Estimates for ideal, clean interfaces

| crystal | method | remark | W_sep [J m-2] |
|---|---|---|---|
| film of tetragonal CuAl2(101) on hexagonal Al5C3N(0001) | ML-estimated r2SCAN+rVV10 | this method failed a lab check: work of separation | 1.2 |
| film of orthorhombic Nb2B3(010) on tetragonal ZrSiSe(001) | ML-estimated r2SCAN+rVV10 | - | 2 |